These calculated values have been blurred a little, so none is exact

compound, symmetry, system, theory, remark, result
zinc-blende InP, F-43m, vacancy of In next to a vacancy of P, approximate HSE, -, trap level Et − Ev (0/2-) 0.97 eV
α-aluminum oxide, -, Mg_Al–Mg_Al complex, approximate HSE, -, association energy for neutral defects (> 0 is attractive) 0.26 eV
monoclinic hafnia, -, Sn_Hf–Ba_Hf complex, approximate HSE, some electrons of Ba_Hf–Sn_Hf(-4) may be the host's own; the host may rearrange around Ba_Hf–Sn_Hf(-4), association energy for Ba_Hf′′ + Sn_Hf′′ → (Ba_Hf–Sn_Hf)′′′′ (> 0 is attractive) -0.61 eV
monoclinic IGZO, "P2/m, no. 10", "V_In–Sn_Ga complex, long-range-ordered alloy", approximate HSE, the host may rearrange around Sn_Ga–v_In(+1); Sn_Ga–v_In can rearrange into a lower defect; the host may rearrange around v_In(0), association energy for Sn_Ga• + V_In× → (Sn_Ga–V_In)• (> 0 is attractive) 0.04 eV
alpha-quartz silicon dioxide, "P3₂21, no. 154", Cuᵢ–Ga_Si complex, approximate HSE, the host may rearrange around Ga_Si–Cu_i(-2), trap depth Ec − Et (0/2-) 0.99 eV
diamond (carbon), -, Cᵢ–Al_C complex, approximate HSE, the host may rearrange around Al_C–C_i(-3), association energy for Al_C′ + Cᵢ′′ → (Al_C–Cᵢ)′′′ (> 0 is attractive) 2.43 eV
rutile germania, -, As_Ge–Al_Ge complex, approximate HSE, -, association energy for neutral defects (> 0 is attractive) 3.94 eV
diamond cubic Si, Fd-3m, Al on Si's site next to P on Si's site, approximate HSE, -, association energy for neutral defects (> 0 is attractive) 2.35 eV
wurtzite AlN, P63mc, B on Al's site next to Li on Al's site, approximate HSE, the host may rearrange around B_Al–Li_Al(+1), association energy for B_Al• + Li_Al× → (B_Al–Li_Al)• (> 0 is attractive) 0.62 eV
3C-silicon carbide, -, "diffusion of silicon-site tellurium via silicon vacancies, 1+ charge state, unpaired electrons: 1", approximate r²SCAN, -, E_mig for 3D diffusion 5.37 eV
zinc blende SiGe, -, "Oᵢ–Hᵢ complex, long-range-ordered alloy", approximate HSE, -, association energy for neutral defects (> 0 is attractive) 0.11 eV
ordered ferroelectric HZO, -, "migration of the gold interstitial, 1- charge state", approximate r²SCAN, "In r2SCAN a form with the displaced host atom further from the guest, or the host further rearranged, lies up to 0.1 eV below the lowest compact form", migration barrier along [1 0 0] 0.6 eV
beta-gallium(III) oxide, "C2/m, no. 12", Ca_Ga–C_O complex, approximate HSE, the host may rearrange around C_O–Ca_Ga(+1); the host may rearrange around C_O(+2), association energy for C_O•• + Ca_Ga′ → (C_O–Ca_Ga)• (> 0 is attractive) 0.83 eV
baddeleyite (zirconium dioxide), -, Fᵢ–Nb_Zr complex, approximate HSE, Nb_Zr–F_i can rearrange into a lower defect; the host may rearrange around F_i(0); F_i can rearrange into a lower defect, association energy for neutral defects (> 0 is attractive) 2.39 eV
orthorhombic yttrium trifluoride, -, "migration of the germanium interstitial, neutral charge state", approximate r²SCAN, -, migration barrier along [0 1 0] 0.63 eV
germanium, -, Oᵢ–S_Ge complex, approximate HSE, -, association energy for S_Ge•• + Oᵢ× → (S_Ge–Oᵢ)•• (> 0 is attractive) 0.29 eV
zinc-blende GaAs, F-43m, Cu on Ga's site next to Te on As's site, approximate HSE, -, association energy for Cu_Ga′′ + Te_As• → (Cu_Ga–Te_As)′ (> 0 is attractive) 0.91 eV
hexagonal boron nitride, -, N_B–C_B complex, approximate HSE, some electrons of C_B–N_B(-2) may be the host's own, trap level Et − Ev (-/2-) 5.17 eV
zircon-type ZrSiO₄, -, "migration of the antimony interstitial, 3+ charge state", approximate r²SCAN, -, migration barrier along [0 0 1] 1.4 eV
hexagonal lanthana, -, "migration of the lithium interstitial, 1+ charge state", approximate r²SCAN, "The lowest form's or the saddle's largest moves, in the smaller cell and then in HSE06, add up to over 0.8 Å, so HSE06's value is less sure", migration energy for two-dimensional diffusion in the (0 0 1) plane 0.66 eV
wurtzite beryllia, -, "migration of the silicon interstitial, neutral charge state", approximate r²SCAN, The test that the top is a first-order saddle didn't settle, migration energy for two-dimensional diffusion in the (0 0 1) plane 0.01 eV
zinc(II) oxide, -, V_Zn–N_O complex, approximate HSE, N_O–v_Zn(+3) can rearrange into a lower defect; N_O–v_Zn can rearrange into a lower defect, trap level Et − Ev (3+/+) 1.42 eV
cassiterite (stannic oxide), -, N_O–F_O complex, approximate HSE, -, association energy for F_O• + N_O× → (F_O–N_O)• (> 0 is attractive) 0.53 eV
bulk 2H-tungsten disulphide, -, "migration of the chlorine interstitial, 1- charge state", approximate r²SCAN, "r2SCAN's barrier changed by -0.32 eV from the smaller supercell to the larger, so it may not be converged in the cell's size", migration energy for two-dimensional diffusion in the (0 0 1) plane 0.7 eV